## ordered Sr$_{0.25}$Ca$_{0.75}$MgSn (space group Pmc2$_{1}$)
ML-r2SCAN results
G: 31.0 GPa

## Fe2AlCoO6 (space group P1)
ML-r2SCAN+U results
G: 103 GPa

## Na$_{3}$Sr$_{2}$AlSi$_{2}$O$_{8}$ (space group P2$_{1}$2$_{1}$2)
ML-r2SCAN results
G: 44.8 GPa

## Ca$_{2}$La$_{6}$ZrNi$_{3}$N$_{9}$ (space group P$\bar{4}$m2)
ML-r2SCAN results
G: 62 GPa

## ordered Ge$_{13}$Te$_{1.5}$Se$_{0.5}$ (space group Pm)
ML-r2SCAN+rVV10 results
G: 32.2 GPa

## Cu4Zn3Ga (space group P4/mmm)
ML-r2SCAN results
G: 42.4 GPa

## manganese iron silicide (MnFeSi$_{5}$) (space group P4/nmm)
ML-r2SCAN results
G: 124 GPa

## CsNbTeO$_{6}$ (space group R$\bar{3}$m)
ML-r2SCAN results
G: 59 GPa

## calcium lanthanum cobalt nitride (Ca$_{5}$LaCo$_{6}$N$_{6}$) (space group P$\bar{4}$m2)
ML-r2SCAN results
G: 53 GPa

## RaAsF$_{5}$ (space group P$\bar{1}$)
ML-r2SCAN results
G: 14.3 GPa

## ScPt8 (space group I4/mmm)
ML-r2SCAN+rVV10 results
G: 92 GPa

## manganese iron silicide (Mn$_{2}$Fe$_{7}$Si$_{3}$) (space group P$\bar{3}$m1)
ML-r2SCAN results
G: 100 GPa

## molybdenum rhodium cobalt boride (MoRhCoB$_{6}$) (space group Ama2)
ML-r2SCAN results
G: 183 GPa

## MoB2S4 (space group P63/mmc)
ML-r2SCAN+rVV10 results
G: 41.2 GPa

## Lu10MnSi (space group P-1)
ML-r2SCAN results
G: 33.2 GPa

## Sn$_{2}$Mo$_{7}$SeS$_{16}$ (space group Cm)
ML-r2SCAN+D4 results
G: 27.3 GPa